Machine-learning estimates, not calculations

According to estimated r²SCAN+rVV10, the cubic Ni<sub>3</sub>Ge (111)/orthorhombic Hf<sub>3</sub>AlN (010) interface has a work per unit area to separate the interface into two free surfaces of 4.41 J m⁻². At the estimated r²SCAN+rVV10 level, the half-Heusler LiAlGe (110)/orthorhombic Si<sub>2</sub>CN<sub>4</sub> (100) interface shows a work per unit area to separate the interface into two free surfaces of 1.31 J m⁻². At the estimated r²SCAN+rVV10 level, Ti(0001) on NaF(110) (rock salt structure) (remark: this method failed a lab check: a work of adhesion's change between two substrates) shows a reversible work per unit area to separate the interface into two free surfaces of 1.41 J m⁻². At the estimated r²SCAN+rVV10 level, the hcp Os (10-11)/tetragonal CuAl<sub>2</sub> (101) interface shows a work per unit area to separate the interface into two free surfaces of 4.49 J m⁻². According to estimated r²SCAN+rVV10, the hexagonal YB<sub>2</sub> (10-11)/tetragonal CoSn<sub>2</sub> (101) interface has a work per unit area to separate the interface into two free surfaces of 1.98 J m⁻². At the estimated r²SCAN+rVV10 level, Zr(0001) on W-ended WC(0001) (tungsten carbide structure) (remark: this method has passed no lab check, and failed one on pairs that react) shows a reversible work per unit area to separate the interface into two free surfaces of 4.53 J m⁻². According to estimated r²SCAN+rVV10, Pnma Ca2Sn(001) on Pnma SnS(100) has a work per unit area to separate the interface into two free surfaces of 0.84 J m⁻². At the estimated r²SCAN+rVV10 level, the α-MoB (001)/orthorhombic Y<sub>4</sub>C<sub>5</sub> (010) interface shows a work per unit area to separate the interface into two free surfaces of 3.1 J m⁻². At the estimated r²SCAN+rVV10 level, the η′-Cu<sub>6</sub>Sn<sub>5</sub> (110)/D0a TaNi<sub>3</sub> (001) interface shows a work per unit area to separate the interface into two free surfaces of 3.22 J m⁻². According to estimated r²SCAN+rVV10, the hexagonal C (0001)/orthorhombic CaAg (111) interface has a work per unit area to separate the interface into two free surfaces of 0.52 J m⁻². According to estimated r²SCAN+rVV10, Pm-3m NbIr3(111) on R-3m Sb2Te3(0001) (remark: this method failed a lab check: work of separation) has a work per unit area to separate the interface into two free surfaces of 1.82 J m⁻². According to estimated r²SCAN+rVV10, the rhombohedral MoS<sub>2</sub> (0001)/orthorhombic Si<sub>2</sub>N<sub>2</sub>O (100) interface has a work per unit area to separate the interface into two free surfaces of 0.33 J m⁻². According to estimated r²SCAN+rVV10, the cubic PdCu<sub>3</sub> (100)/C15 YPt<sub>2</sub> (100) interface has a work per unit area to separate the interface into two free surfaces of 3.37 J m⁻². According to estimated r²SCAN+rVV10, the orthorhombic W<sub>2</sub>C (101)/trigonal Ge<sub>2</sub>As<sub>2</sub>Te<sub>5</sub> (0001) interface (remark: this method failed a lab check: work of separation) has a work per unit area to separate the interface into two free surfaces of 2.5 J m⁻². According to estimated r²SCAN+rVV10, the tetragonal Hf<sub>3</sub>Ge<sub>2</sub> (100)/hexagonal Mo<sub>2</sub>GaC (0001) interface has a work per unit area to separate the interface into two free surfaces of 4.28 J m⁻². According to estimated r²SCAN+rVV10, the hexagonal Co (10-11)/SiO<sub>2</sub> (001) (P4<sub>1</sub>2<sub>1</sub>2) interface (remark: this method failed a lab check: work of separation) has a work per unit area to separate the interface into two free surfaces of 2.02 J m⁻². At the estimated r²SCAN+rVV10 level, the cubic Ti<sub>2</sub>C (110)/orthorhombic BaPbO<sub>3</sub> (001) interface (remark: this method failed a lab check: work of separation) shows a work per unit area to separate the interface into two free surfaces of 5.76 J m⁻². At the estimated r²SCAN+rVV10 level, P63/mmc Tc(0001) on P63/mmc Zr(0001) shows a work per unit area to separate the interface into two free surfaces of 4.65 J m⁻². According to estimated r²SCAN+rVV10, the hexagonal SrPd<sub>5</sub> (11-21)/CaCu5-type ThIr<sub>5</sub> (0001) interface has a work per unit area to separate the interface into two free surfaces of 4.04 J m⁻². At the estimated r²SCAN+rVV10 level, the cubic ScAl<sub>3</sub> (100)/1T-PdTe<sub>2</sub> (0001) interface shows a work per unit area to separate the interface into two free surfaces of 1.55 J m⁻². According to estimated r²SCAN+rVV10, the CsCl-type TmTl (111)/fcc Pd (100) interface has a work per unit area to separate the interface into two free surfaces of 3.86 J m⁻². At the estimated r²SCAN+rVV10 level, the tetragonal TaMoN (001)/hexagonal NdGa<sub>2</sub> (10-11) interface shows a work per unit area to separate the interface into two free surfaces of 1.68 J m⁻². At the estimated r²SCAN+rVV10 level, Fm-3m Pb(111) on R-3m Sb(0001) shows a work per unit area to separate the interface into two free surfaces of 0.54 J m⁻². According to estimated r²SCAN+rVV10, the orthorhombic AgCuS (010)/tetragonal BaHfN<sub>2</sub> (001) interface has a work per unit area to separate the interface into two free surfaces of 0.65 J m⁻². At the estimated r²SCAN+rVV10 level, Pm-3n Nb3Au(100) on I-42d ZnSnAs2(100) (remark: this method failed a lab check: work of separation) shows a work per unit area to separate the interface into two free surfaces of 3.11 J m⁻². At the estimated r²SCAN+rVV10 level, I-42d AgGaS2(101) on Fm-3m ThO2(110) shows a work per unit area to separate the interface into two free surfaces of 0.88 J m⁻². At the estimated r²SCAN+rVV10 level, the hexagonal ZrB<sub>2</sub> (10-11)/B2 PrMg (110) interface shows a work per unit area to separate the interface into two free surfaces of 2.43 J m⁻². According to estimated r²SCAN+rVV10, C2/m In2Si2O7(010) on R-3m KNdS2(0001) has a work per unit area to separate the interface into two free surfaces of 0.76 J m⁻². According to estimated r²SCAN+rVV10, Pm-3m NiAl(110) on Pm-3m Sr3SnO(100) has a work per unit area to separate the interface into two free surfaces of 1.61 J m⁻². According to estimated r²SCAN+rVV10, the hexagonal MoC (10-10)/orthorhombic FeP<sub>2</sub> (010) interface (remark: this method failed a lab check: work of separation) has a work per unit area to separate the interface into two free surfaces of 2.86 J m⁻². According to estimated r²SCAN+rVV10, a film of Ag (001) on Si-terminated W<sub>5</sub>Si<sub>3</sub> (110) (remark: this method has passed no lab check, and failed one on pairs that react) has a reversible work per unit area to separate the interface into two free surfaces of 2.02 J m⁻². According to estimated r²SCAN+rVV10, the orthorhombic Cu<sub>2</sub>SnTe<sub>3</sub> (010)/trigonal Te (10-10) interface (remark: this method failed a lab check: work of separation) has a work per unit area to separate the interface into two free surfaces of 0.47 J m⁻².